| compound | symmetry | method | largest principal plasma frequency [eV] |
|---|---|---|---|
| FePt5Rh2 | Fmmm | ML-r²SCAN | 5.4 |
| N3Y5 | P63/mcm | ML-r²SCAN | 2.8 |
| Ag5Sr5Ti10Zn4 | Pm | ML-r²SCAN | 2.1 |
| Ba9In4Zn3 | P63/mmc | ML-r²SCAN | 1.3 |
| Hg2La6S3Sb2Se2 | I4mm | ML-r²SCAN+rVV10 | 2.7 |
| Ag2MgY | P4/mmm | ML-r²SCAN | 6.0 |
| Cu3MgS3Se | Cm | ML-r²SCAN | 3.3 |
| YZr2B6 | P6/mmm | ML-r²SCAN | 5.3 |